Surrogate-model predictions

{"formula": "4H-SiC", "case": "As–B defect pair (As_C–B_C)", "xc": "ML-estimated HSE06", "complex binding energy (energy released on pairing) for (As_C–B_C)^1+ formed from As_C^1+ + B_C^0 [eV]": 0.36}
{"formula": "β-Si3N4", "sg": "P63/m", "case": "B on Si's site next to Sn on Si's site", "xc": "ML-HSE06", "complex binding energy (energy released on pairing) for (B_Si–Sn_Si)^0 formed from B_Si^0 + Sn_Si^0 [eV]": 0.32}
{"formula": "wurtzite GaN", "sg": "P63mc", "case": "Mo–vacancy defect pair (Mo_Ga–V_Ga)", "xc": "estimated HSE06", "complex binding energy (energy released on pairing) for neutral defects [eV]": 3.75}
{"formula": "2H-MoS2", "case": "Ta–Zn defect pair (Ta_Mo–Zn_Mo)", "xc": "ML-HSE06", "complex binding energy (energy released on pairing) for (Ta_Mo–Zn_Mo)^3- formed from Ta_Mo^1- + Zn_Mo^2- [eV]": -0.89}
{"formula": "theta-Al2O3", "sg": "C2/m", "case": "Ga on Al's site next to interstitial Cu", "xc": "ML-HSE06", "complex binding energy (energy released on pairing) for (Ga_Al–Cu_i)^1+ formed from Ga_Al^0 + Cu_i^1+ [eV]": 0.03}
{"formula": "α-quartz GeO2", "sg": "P3121", "case": "In on Ge's site next to P on Ge's site", "xc": "ML-HSE06", "complex binding energy (energy released on pairing) for neutral defects [eV]": 5.42}
{"formula": "wurtzite ZnO", "sg": "P63mc", "case": "Sc–vacancy defect pair (Sc_Zn–V_O)", "xc": "ML-estimated HSE06", "complex binding energy (energy released on pairing) for (Sc_Zn–V_O)^1+ formed from Sc_Zn^1+ + V_O^0 [eV]": -0.37}
{"formula": "C", "sg": "Fd-3m", "case": "Ga on C's site next to O on C's site", "xc": "ML-HSE06", "complex binding energy (energy released on pairing) for Fermi level at the valence band maximum [eV]": 4.17}
{"formula": "monoclinic ZrO2", "sg": "P21/c", "case": "As–Mo defect pair (As_Zr–Mo_Zr)", "xc": "ML-HSE06", "complex binding energy (energy released on pairing) for neutral defects [eV]": 0.8}
{"formula": "rutile TiO2", "sg": "P42/mnm", "case": "P on O's site next to Zr on Ti's site", "xc": "ML-estimated HSE06", "complex binding energy (energy released on pairing) for (P_O–Zr_Ti)^5+ formed from P_O^5+ + Zr_Ti^0 [eV]": 0.03}
{"formula": "wurtzite AlN", "sg": "P63mc", "case": "C on N's site next to K on Al's site", "xc": "surrogate HSE06", "complex binding energy (energy released on pairing) for Fermi level in the middle of the gap [eV]": -0.18}
{"formula": "diamond cubic Si", "sg": "Fd-3m", "case": "Mn–Na defect pair (Mn_i–Na_i)", "xc": "surrogate HSE06", "complex binding energy (energy released on pairing) for neutral defects [eV]": 0.35}
{"formula": "InGaZnO4", "sg": "P2/m", "case": "Ge–Na defect pair (Ge_In–Na_i), ordered alloy structure", "xc": "ML-predicted HSE06", "complex binding energy (energy released on pairing) for (Ge_In–Na_i)^2+ formed from Ge_In^1+ + Na_i^1+ [eV]": -0.23}
{"formula": "HfZrO4", "sg": "Pc", "case": "interstitial Cu next to interstitial Li, an ordered alloy", "xc": "surrogate HSE06", "complex binding energy (energy released on pairing) for (Cu_i–Li_i)^0 formed from Cu_i^1- + Li_i^1+ [eV]": 0.54}
{"formula": "baddeleyite-type HfO2", "case": "Fe–Sc defect pair (Fe_Hf–Sc_Hf)", "xc": "ML-predicted HSE06", "complex binding energy (energy released on pairing) for (Fe_Hf–Sc_Hf)^3- formed from Fe_Hf^2- + Sc_Hf^1- [eV]": -0.36}
{"formula": "zinc-blende InP", "sg": "F-43m", "case": "Ca on In's site next to Ga on P's site", "xc": "estimated HSE06", "complex binding energy (energy released on pairing) for (Ca_In–Ga_P)^3+ formed from Ca_In^1- + Ga_P^4+ [eV]": 1.58}
{"formula": "zinc-blende GaP", "sg": "F-43m", "case": "F–Ge defect pair (F_P–Ge_Ga)", "xc": "surrogate HSE06", "complex binding energy (energy released on pairing) for (F_P–Ge_Ga)^1- formed from F_P^2- + Ge_Ga^1+ [eV]": 1.64}
{"formula": "α-quartz SiO2", "case": "As–Nb defect pair (As_O–Nb_Si)", "xc": "ML-predicted HSE06", "complex binding energy (energy released on pairing) for Fermi level at the conduction band minimum [eV]": 0.33}
{"formula": "zinc-blende GaAs", "case": "Si–Te defect pair (Si_As–Te_As)", "xc": "ML-HSE06", "complex binding energy (energy released on pairing) for (Si_As–Te_As)^0 formed from Si_As^1- + Te_As^1+ [eV]": 0.28}
{"formula": "alpha-Ge", "case": "N–Cr defect pair (N_Ge–Cr_i)", "xc": "surrogate HSE06", "complex binding energy (energy released on pairing) for (N_Ge–Cr_i)^1+ formed from N_Ge^0 + Cr_i^1+ [eV]": 1.67}
{"formula": "MgO", "sg": "Fm-3m", "case": "As–Cu defect pair (As_O–Cu_i)", "xc": "ML-HSE06", "complex binding energy (energy released on pairing) for neutral defects [eV]": 4.21}
{"formula": "h-BN", "case": "Al–F defect pair (Al_B–F_i)", "xc": "ML-predicted HSE06", "complex binding energy (energy released on pairing) for (Al_B–F_i)^1+ formed from Al_B^0 + F_i^1+ [eV]": 0.97}
{"formula": "rhombohedral perovskite LaAlO3", "case": "Li–F defect pair (Li_La–F_i)", "xc": "ML-HSE06", "complex binding energy (energy released on pairing) for (Li_La–F_i)^1- formed from Li_La^1- + F_i^0 [eV]": 1.68}
{"formula": "bromellite (BeO)", "case": "Ge–vacancy defect pair (Ge_Be–V_Be)", "xc": "ML-estimated HSE06", "complex binding energy (energy released on pairing) for neutral defects [eV]": 9.06}